Learned estimates of DFT results (not simulated directly)

When Rb3K3Sr2O3I4 in P-3m1 is calculated with ML-HSE, the estimated band gap is 3.2 eV.
When WCuLa in P6<sub>3</sub>/mmc is calculated with ML-HSE, the estimated band gap is 0.0 eV.
We ran ML-r²SCAN on Mn<sub>4</sub>Sb<sub>3</sub>Fe in P-6m2 and found that its bulk modulus is 65 GPa.
When a dilute Pd impurity in Sn in Fd-3m is calculated with ML-r²SCAN, the heat of solution from its element is 0.2 eV.
We ran ML-r²SCAN on MnCrSi in P-62m and found that its bulk modulus is 118 GPa.
We ran ML-r²SCAN on the (1 0 -1) face of MoCa<sub>3</sub>O<sub>5</sub> in P2<sub>1</sub> and found that its ionization energy is 2.6 eV.
We ran ML-r2SCAN with HSE06's shift on Bi<sub>2</sub>O<sub>3</sub>-Ta<sub>2</sub>O<sub>5</sub>-Al<sub>2</sub>O<sub>3</sub> glass (molar ratio 47:41:12) (remark: a learned potential made the glass; this method failed a lab check) and found that its estimated Tauc gap is 4.0 eV.
When HfFe<sub>2</sub>Mg<sub>3</sub>O<sub>8</sub> in P-1 is calculated with ML-r²SCAN, the shear modulus is 70 GPa.
We ran ML-HSE on nitrogen on the oxygen site in In<sub>2</sub>Ca<sub>2</sub>O<sub>5</sub> in Ima2 (remark: further charges may be stable) and found that its transition level above valence band (+1/0) is 0.1 eV.
When the (1 1 -2) face of AuS in C2/m is calculated with ML-r²SCAN, the ionization energy is 5.8 eV.
When InPTe<sub>2</sub>S<sub>2</sub> in C2 is calculated with ML-r2SCAN+rVV10 (remark: without LO-TO splitting), the highest zone-center phonon frequency is 491 cm-1.
When amorphous Sb34Se26S40 is calculated with ML-r2SCAN+rVV10 (remark: a learned potential made the glass), the density is 4.4 g/cm³.